Values estimated by a neural network for real and hypothetical materials

1. TaRaSi<sub>7</sub>N<sub>11</sub> [#144]: ML-hybrid DFT (HSE06) ε<sub>inf</sub> 4.7
2. BiY<sub>2</sub>Tl<sub>3</sub>S<sub>6</sub> [#12]: ML-DFT (r2SCAN) r2SCAN electronic dielectric constant 8
3. LaRbSe<sub>2</sub> [#166]: ML-r2SCAN and r2SCAN+rVV10 ε<sub>inf</sub> 4.8
4. InSrAsO [#186]: ML-hybrid DFT (HSE06) ε<sub>inf</sub> 6.7
5. Si4Po2S3O9 [R-3m]: ML-hybrid DFT (HSE06) ε<sub>inf</sub> 3.7
6. In<sub>2</sub>GeTe [#122]: ML-DFT (r2SCAN) ε<sub>inf</sub> 14
7. Hf<sub>7</sub>Zr<sub>6</sub>O<sub>26</sub> [#113]: ML-HSE06, on the structure from r2SCAN high-frequency dielectric constant (HSE06) 4.5
8. Li3NpPu2S6 [C2/m]: ML-r2SCAN and r2SCAN+rVV10 ε<sub>inf</sub> 7.1
9. La<sub>2</sub>Si<sub>2</sub>O<sub>7</sub> [#1]: ML-hybrid DFT (HSE06) ε<sub>inf</sub> 3.2
10. PuNiCdO<sub>6</sub> [#15]: ML-hybrid DFT (HSE06) ε<sub>inf</sub> 5.8
11. Lu2IrO6 [P42/mnm]: ML-r2SCAN and HSE06 ε<sub>inf</sub> 6.1
12. Ca<sub>2</sub>K<sub>2</sub>S<sub>3</sub>O<sub>12</sub> [#19]: ML-hybrid DFT (HSE06) ε<sub>inf</sub> 2.3
13. PbRb<sub>2</sub>K<sub>2</sub>I<sub>6</sub> [#15]: ML-r2SCAN and r2SCAN+rVV10 ε<sub>inf</sub> 3.3
14. Hg<sub>2</sub>YKTe<sub>4</sub> [#160]: ML-DFT (r2SCAN) r2SCAN electronic dielectric constant 9
15. GaCuC<sub>4</sub>N<sub>4</sub> [#215]: ML-DFT (r2SCAN) r2SCAN electronic dielectric constant 2.9
16. Bi2Fe4O9 [Pbam]: ML-PBEsol+U ε<sub>inf</sub> 6.0
17. In<sub>6</sub>Ca<sub>5</sub>O<sub>14</sub> [#36]: ML-DFT (r2SCAN) ε<sub>inf</sub> 4.0
18. Fe(H2VO4)3 [Pna21]: ML-hybrid DFT (HSE06) ε<sub>inf</sub> 3.5
19. SrHfN2 [R-3m]: ML-DFT (r2SCAN) r2SCAN electronic dielectric constant 9
20. YVO4 [I41/amd]: ML-DFT (r2SCAN) r2SCAN electronic dielectric constant 4.0
21. Tl4As2O7 [P-3m1]: ML-hybrid DFT (HSE06) ε<sub>inf</sub> 4.2
22. SrLa<sub>3</sub>SbO<sub>6</sub> [#148]: ML-DFT (r2SCAN) ε<sub>inf</sub> 5.2
23. La<sub>2</sub>SiO<sub>7</sub>C [#2]: ML-hybrid DFT (HSE06) ε<sub>inf</sub> 3.3
24. PmSbO4 [I41/amd]: ML-DFT (r2SCAN) ε<sub>inf</sub> 3.5